Neural-network predictions for materials that may not exist

At the ML-r2SCAN on a learned potential's paths level, oxygen vacancy migration in pyrochlore Ce$_{2}$Ti$_{2}$O$_{7}$ (ion charge: -2, path: the easiest) shows a migration barrier of 0.57 eV.
At the ML-HSE06 on a learned potential's paths level, La migration by the vacancy mechanism in La7MgV11O38 (space group Pnnn) (charge: 3, path: the easiest) shows a migration barrier of 2.35 eV.
At the ML-r2SCAN on a learned potential's paths level, indium vacancy migration in InFeO$_{3}$ (space group P6$_{3}$/mmc) (ion charge: 3, path: the easiest) shows a migration barrier of 2.24 eV.
According to ML-HSE06 on a learned potential's paths, migration of the radium interstitial in Ra$_{3}$MgTa$_{2}$O$_{9}$ (space group P6$_{3}$/mmc) (ion charge: 2, path: the easiest) has a migration barrier of 0.79 eV.
According to ML-r2SCAN on a learned potential's paths, migration of the lanthanum interstitial in La$_{3}$ScO$_{6}$ (space group R-3) (ion charge: 3, path: the easiest) has a migration barrier of 1.18 eV.
According to ML-r2SCAN on a learned potential's paths, thallium vacancy migration in TlVS$_{4}$ (space group Cmcm) (ion charge: 3, path: the easiest) has a migration barrier of 0.63 eV.
At the ML-r2SCAN+rVV10 on a learned potential's paths level, migration of the vanadium interstitial in sulvanite-type Cu$_{3}$VSe$_{4}$ (ion charge: 2, path: the easiest) shows a migration barrier of 1.17 eV.
At the ML-r2SCAN on a learned potential's paths level, O migration by the vacancy mechanism in C9H7ClO2 (space group P21/c) (charge: -2, path: the easiest) shows a migration barrier of 1.07 eV.
According to ML-HSE06 on a learned potential's paths, tin vacancy migration in foordite SnNb$_{2}$O$_{6}$ (ion charge: 2, path: the easiest) has a migration barrier of 1.31 eV.
According to ML-r2SCAN+rVV10 on a learned potential's paths, tellurium vacancy migration in PbTe (space group Fm-3m) (ion charge: -2, path: the easiest) has a migration barrier of 1.57 eV.
According to ML-HSE06 on a learned potential's paths, bismuth vacancy migration in Bi$_{2}$Se$_{3}$ (space group R-3m) (ion charge: 3, path: the easiest) has a migration barrier of 1.25 eV.
According to ML-r2SCAN on a learned potential's paths, beryllium vacancy migration in SrBe$_{2}$ (space group Imma) (path: the easiest) has a migration barrier of 1.01 eV.
According to ML-HSE06 on a learned potential's paths, Cs migration by the vacancy mechanism in CsK2At3 (space group P-3m1) (path: the easiest) has a migration barrier of 0.51 eV.
At the ML-r2SCAN on a learned potential's paths level, indium vacancy migration in Mg$_{2}$RhIn$_{2}$ (space group Ibam) (path: the easiest) shows a migration barrier of 0.62 eV.
At the ML-HSE06 on a learned potential's paths level, F migration by the vacancy mechanism in TiP2O6F2 (space group P-3m1) (charge: -1, path: the easiest) shows a migration barrier of 1.09 eV.
According to ML-HSE06 on a learned potential's paths, F migration by the vacancy mechanism in RbHfTe2F (space group P21/m) (charge: -1, path: the easiest) has a migration barrier of 0.96 eV.
According to ML-r2SCAN on a learned potential's paths, migration of the fluorine interstitial in Sr$_{3}$Bi(CN$_{2}$)$_{2}$F$_{5}$ (space group Cm) (ion charge: -1, path: the easiest) has a migration barrier of 0.28 eV.
At the ML-r2SCAN on a learned potential's paths level, gallium vacancy migration in GaN (space group F-43m) (ion charge: 3, path: the easiest) shows a migration barrier of 2.12 eV.
At the ML-r2SCAN+rVV10 on a learned potential's paths level, selenium vacancy migration in Sc$_{2}$Se$_{3}$ (space group Fddd) (ion charge: -2, path: the easiest) shows a migration barrier of 1.70 eV.
According to ML-r2SCAN on a learned potential's paths, lithium vacancy migration in Li$_{2}$Mg$_{5}$S$_{6}$ (space group P4$_{2}$/nmc) (ion charge: 1, path: the easiest) has a migration barrier of 0.74 eV.
At the ML-r2SCAN on a learned potential's paths level, magnesium vacancy migration in ordered Cd$_{0.75}$Mg$_{0.25}$S (space group I-42m) (ion charge: 2, path: the easiest) shows a migration barrier of 1.37 eV.
According to ML-HSE06 on a learned potential's paths, migration of the calcium interstitial in Ca$_{3}$BeGe$_{4}$N$_{8}$ (space group P-3) (ion charge: 2, path: the easiest) has a migration barrier of 0.87 eV.
According to ML-r2SCAN on a learned potential's paths, Si migration by the interstitial mechanism in ZrSi (space group Pnma) (path: the easiest) has a migration barrier of 1.02 eV.
According to ML-r2SCAN on a learned potential's paths, oxygen vacancy migration in CeNiSnO (space group Pnma) (path: the easiest) has a migration barrier of 1.39 eV.
According to ML-HSE06 on a learned potential's paths, migration of the sulfur interstitial in CuCrS$_{2}$ (space group P6$_{3}$mc) (path: the easiest) has a migration barrier of 0.48 eV.
According to ML-HSE06 on a learned potential's paths, migration of the barium interstitial in BaY$_{2}$O$_{4}$ (space group Pnma) (ion charge: 2, path: the easiest) has a migration barrier of 1.10 eV.
At the ML-HSE06 on a learned potential's paths level, strontium vacancy migration in SrCu$_{2}$O$_{3}$ (space group Cmmm) (ion charge: 2, path: the easiest) shows a migration barrier of 2.54 eV.
According to ML-HSE06 on a learned potential's paths, bismuth vacancy migration in BiTaO$_{4}$ (space group P2/c) (ion charge: 3, path: the easiest) has a migration barrier of 2.30 eV.
According to ML-r2SCAN on a learned potential's paths, migration of the nitrogen interstitial in LiTaSi$_{3}$N$_{2}$ (space group Amm2) (path: the easiest) has a migration barrier of 1.22 eV.
At the ML-HSE06 on a learned potential's paths level, migration of the samarium interstitial in AcSm$_{3}$Sc$_{5}$HO$_{13}$ (space group P-1) (ion charge: 3, path: the easiest) shows a migration barrier of 1.42 eV.
According to ML-HSE06 on a learned potential's paths, migration of the calcium interstitial in Ca$_{3}$Co(SiN)$_{3}$ (space group P6$_{3}$/m) (ion charge: 2, path: the easiest) has a migration barrier of 0.81 eV.
According to ML-r2SCAN on a learned potential's paths, Cu migration by the interstitial mechanism in CuSi (space group P213) (path: the easiest) has a migration barrier of 0.16 eV.